Machine-learning estimates for known or invented materials (not simulated directly).

With ML-DFT-HSE06, we obtain for La18RaSr4MnO36 (P3) an estimated band-gap energy of 2.74 eV.
With ML-r2SCAN+rVV10, we obtain for Pt/Sb site exchange in La3Sb6Pd2Pt (P3m1) (charge: 0) a total energy change on exchanging the positions of two nearby atoms of 1.63 eV.
Calculations on the (100) surface of BiSc3S6 (P21/m) with ML-r2SCAN+rVV10 yield a surface energy γ of 0.64 J/m².
With ML-DFT-r2SCAN, we obtain for La3Cd2SbO9 (P21/c) a m_e* of 0.50 m_e.